Estimated by a model fitted to DFT

- alpha-Al2O3 in R-3c, Sb on Al's site next to a vacancy of O: ML-HSE06 binding energy of the complex (isolated defects minus complex) for Sb_Al^{-1} + V_O^{0} ⇌ (Sb_Al–V_O)^{-1} 2.65 eV
- hexagonal lanthanum oxide, Nb_La-F_O: estimated HSE06 binding energy of the complex (isolated defects minus complex) for F_O^{+1} + Nb_La^{+2} ⇌ (F_O–Nb_La)^{+3} 0.07 eV
- molybdenite (molybdenum disulfide) in P6_3/mmc, hexagonal, N_i-Fe_i: ML-HSE06 binding energy of the complex (isolated defects minus complex) for Fermi energy at the valence band edge 0.39 eV
- monoclinic hafnium oxide in P2_1/c, monoclinic, N_i-Cu_Hf: ML-HSE06 binding energy of the complex (isolated defects minus complex) for Fermi energy at mid-gap 1.62 eV
- bixbyite indium oxide, Cl_i-Mg_In: ML-estimated HSE06 binding energy of the complex (isolated defects minus complex) for Fermi energy at mid-gap 0.92 eV
- c-silicon, Cu_Si-C_Si: surrogate HSE06 binding energy of the complex (isolated defects minus complex) for C_Si^{0} + Cu_Si^{-2} ⇌ (C_Si–Cu_Si)^{-2} 0.56 eV
- alpha-quartz SiO2 in P3221, C on O's site next to interstitial Be: estimated HSE06 binding energy of the complex (isolated defects minus complex) for neutral defects 4.39 eV
- wurtzite gallium nitride in P6_3mc, hexagonal, Ni_Ga-N_Ga: ML-estimated HSE06 binding energy of the complex (isolated defects minus complex) for N_Ga^{-1} + Ni_Ga^{-1} ⇌ (N_Ga–Ni_Ga)^{-2} 0.13 eV
- 4H-silicon carbide in P6_3mc, hexagonal, N_i-B_Si: surrogate HSE06 (remark: shallow levels aren't counted) (-1/-2) thermodynamic transition level above the valence band edge 2.83 eV
- wurtzite ZnO in P63mc, P on O's site next to interstitial Ni: surrogate HSE06 binding energy of the complex (isolated defects minus complex) for P_O^{-1} + Ni_i^{+1} ⇌ (P_O–Ni_i)^{0} 1.04 eV
- sphalerite zinc telluride, Fe_Zn-As_Te: estimated HSE06 binding energy of the complex (isolated defects minus complex) for As_Te^{-1} + Fe_Zn^{+1} ⇌ (As_Te–Fe_Zn)^{0} 0.58 eV
- Cu2O in Pn-3m, Al on Cu's site next to interstitial vanadium (V, which isn't a vacancy): ML-predicted HSE06 binding energy of the complex (isolated defects minus complex) for Fermi energy at the valence band edge -1.83 eV
- 2H-WSe2 in P63/mmc, Te on Se's site next to interstitial Fe: ML-predicted HSE06 binding energy of the complex (isolated defects minus complex) for Te_Se^{0} + Fe_i^{+2} ⇌ (Te_Se–Fe_i)^{+2} 0 eV
- tetragonal strontium titanate in I4/mcm, tetragonal, Si_O-P_Sr: ML-estimated HSE06 binding energy of the complex (isolated defects minus complex) for Fermi level at the host's own trapped hole's level -0.85 eV
- wurtzite beryllium oxide, Ti_Be-Ca_Be: ML-HSE06 (remark: shallow levels aren't counted) (+2/+1) thermodynamic transition level above the valence band edge 4.01 eV
- wurtzite AlN in P63mc, Cd on Al's site next to interstitial N: estimated HSE06 binding energy of the complex (isolated defects minus complex) for Cd_Al^{-1} + N_i^{0} ⇌ (Cd_Al–N_i)^{-1} 0.23 eV
- cubic yttrium oxide in Ia-3, cubic, Mo_Y-Fe_Y: ML-predicted HSE06 (remark: shallow levels aren't counted) (-2/-3) thermodynamic transition level above the valence band edge 5.49 eV
- rutile titanium dioxide, H_i-Sr_Ti: ML-estimated HSE06 binding energy of the complex (isolated defects minus complex) for Fermi level at the host's own trapped hole's level 0.22 eV
- rutile SnO2 in P42/mnm, C on Sn's site next to a vacancy of O: ML-estimated HSE06 binding energy of the complex (isolated defects minus complex) for C_Sn^{0} + V_O^{0} ⇌ (C_Sn–V_O)^{0} 1.18 eV
- InGaZnO4 in P2/m, Hf on In's site next to interstitial Cr, an ordered alloy: surrogate HSE06 binding energy of the complex (isolated defects minus complex) for Fermi energy at the conduction band edge 0.21 eV
- monoclinic gallium oxide, interstitial vanadium adjacent to Mg at the Ga position: ML-estimated HSE06 (remark: shallow levels aren't counted) (+2/+1) thermodynamic transition level above the valence band edge 2.42 eV
- beta-silicon nitride in P6_3/m, hexagonal, P_N-C_N: ML-HSE06 binding energy of the complex (isolated defects minus complex) for neutral defects 0.4 eV
- zincblende gallium arsenide in F-43m, cubic, V_As-Zr_Ga: estimated HSE06 binding energy of the complex (isolated defects minus complex) for Fermi energy at the conduction band edge 1.15 eV
- disilicon dinitride oxide in Cmc2_1, orthorhombic, V_N-Ba_Si: surrogate HSE06 binding energy of the complex (isolated defects minus complex) for Fermi energy at mid-gap 4.46 eV